{"compound": "Cd3Te2S", "space_group": "P3m1", "system": "In on Cd's site", "method": "an ML model of the study of a defect (r²SCAN+rVV10, against HSE06's band edges)", "remark": "further charges may be stable", "defect formation energy for a midgap Fermi level, minimized over the allowed atomic chemical potentials [eV]": -0.21}
{"compound": "Tb3Pr3Te9As2Se3", "space_group": "Pnma, no. 62", "method": "ML-r2SCAN", "directionally averaged lattice thermal conductivity κl at room temperature for a monoisotopic composition (Peierls–Boltzmann equation, r2SCAN) [W/mK]": 0.81}
{"compound": "Mg4HfAu5", "space_group": "Pnnm, no. 58", "method": "ML-r2SCAN", "heat of formation [eV per atom]": -0.58}
{"compound": "CaZnAsF", "space_group": "P4/nmm", "system": "F vacancy", "method": "ML-HSE06", "remark": "further charges may be stable", "(+/0) donor level above the valence band [eV]": 1.45}
{"compound": "PbCuCrS3", "space_group": "Cmcm, no. 63", "method": "ML-HSE06", "predicted electronic band gap [eV]": 0.95}
{"compound": "Nd3Ni7B2", "space_group": "P6_3/mmc, no. 194", "system": "(0001) slab", "method": "ML-r2SCAN", "work function [eV]": 2.84}
{"compound": "amorphous Sn13Se83S4", "method": "ML-r²SCAN+rVV10", "remark": "a learned potential made the glass", "gravimetric density [g cm⁻³]": 4.38}
{"compound": "P63/mmc SrAgP(0001) on Fm-3m KCl(100)", "method": "ML-r²SCAN+rVV10 with HSE06 band edges", "ΔEv (SrAgP relative to KCl) [eV]": 5.65}
{"compound": "BaZnAsF", "space_group": "P4/nmm, no. 129", "system": "Tm_Zn, under the most favorable growth conditions for the defect", "method": "ML-r²SCAN with HSE06 band edges", "remark": "further charges may be stable", "E_form (EF at midgap) [eV]": 1.48}
{"compound": "In0.4375Ga0.5625As/Al0.625Ga0.375As heterojunction on GaAs(110)", "method": "ML-HSE06 + spin-orbit coupling", "remark": "this method failed a lab check", "ΔEv (In0.4375Ga0.5625As relative to Al0.625Ga0.375As) [eV]": 0.56}
{"compound": "Cs3LiRa4Bi4Te4O24", "space_group": "P-42m, no. 111", "method": "ML-PBEsol", "compression modulus [GPa]": 107}
{"compound": "CdSe (0001) with a HfC overlayer", "method": "ML-r2SCAN", "interface energy [J/m2]": 0.01}
{"compound": "R-3m B6As(01-12) on I-42d CuGaSe2(101)", "method": "ML-r²SCAN+rVV10 with HSE06 band edges", "ΔEv (B6As relative to CuGaSe2) [eV]": -0.99}
{"compound": "perovskite holmium orthocobaltite", "method": "ML-r²SCAN+U and HSE06", "low-frequency dielectric constant": 14.1}
{"compound": "TlLaMgSe3", "space_group": "Cmcm", "system": "P on Se's site", "method": "ML-HSE06", "remark": "further charges may be stable", "(0/-) acceptor level above the valence band [eV]": 0.72}
{"compound": "indium trichloride", "space_group": "R-3c, no. 167", "system": "Li_i", "method": "ML-HSE06", "remark": "further charges may be stable", "(+/0) donor level above the valence band [eV]": 3.83}
{"compound": "HfCuSnAs", "space_group": "P4/nmm, no. 129", "method": "ML-r2SCAN", "remark": "without LO-TO splitting", "highest optical phonon frequency at Γ [cm⁻¹]": 206}
{"compound": "ZnO (10-10) with a Ti3Cu4 overlayer", "method": "ML-r²SCAN with HSE06 band edges", "remark": "this method failed a lab check", "electron Schottky barrier [eV]": -0.26}
{"compound": "Y5AuSe4", "space_group": "I4/m, no. 87", "method": "ML-r2SCAN", "compression modulus [GPa]": 76}
{"compound": "RuO(NO3)2", "space_group": "P2_1/c, no. 14", "system": "(10-2) slab", "method": "ML-r²SCAN+rVV10", "surface energy per unit area [J/m2]": 0.19}
{"compound": "Be0.5La0.5O0.76N0.33–Si interface", "method": "ML-r²SCAN with hybrid band edges", "remark": "a learned potential made the glass; this method failed a lab check", "conduction band offset (barrier for electrons) [eV]": 1.29}
{"compound": "K0.5Na0.5TaO3/La0.5Bi0.5GaO3 heterojunction on LaGaO3(001)", "method": "an ML model of a dielectric-dependent hybrid + spin-orbit coupling", "remark": "this method failed a lab check", "ΔEv (K0.5Na0.5TaO3 relative to La0.5Bi0.5GaO3) [eV]": -0.90}
{"compound": "magnesium orthovanadate", "space_group": "P-1, no. 2", "method": "ML-HSE06", "electronic contribution to the dielectric constant": 3.36}
{"compound": "AgC3O2N4Fr3", "space_group": "P-1, no. 2", "method": "ML-r²SCAN+rVV10", "compression modulus [GPa]": 21.4}
{"compound": "MgBiSbO6", "space_group": "P312", "system": "neutral O vacancy, O-rich", "method": "ML-r²SCAN+rVV10", "defect formation energy [eV]": 1.91}
{"compound": "Rb2KAlO3", "space_group": "Cmme, no. 67", "system": "V_Al", "method": "ML-HSE06", "remark": "further charges may be stable", "(0/-) acceptor level above the valence band [eV]": 2.01}
{"compound": "LiAl2AsS2", "space_group": "Pnnm, no. 58", "method": "ML-r2SCAN", "directionally averaged lattice thermal conductivity κl at room temperature for a monoisotopic composition (Peierls–Boltzmann equation, r2SCAN) [W/mK]": 18.1}
{"compound": "CaBiMnO5", "space_group": "P2_1/c, no. 14", "system": "(210) slab", "method": "ML-r2SCAN", "VBM depth below vacuum [eV]": 5.67}
{"compound": "CsCl-type TiFe", "system": "(110) slab", "method": "ML-r2SCAN", "work function [eV]": 4.54}
{"compound": "Ba2KSi2", "space_group": "Immm", "method": "ML-r2SCAN", "compression modulus [GPa]": 23.1}
{"compound": "SnV2O6", "space_group": "C2/c, no. 15", "method": "ML-r²SCANh", "heat of formation [eV per atom]": -2.32}
{"compound": "Ca2SiSe4", "space_group": "P2_1/m, no. 11", "method": "ML-r²SCAN+rVV10", "remark": "without LO-TO splitting", "highest optical phonon frequency at Γ [cm⁻¹]": 454}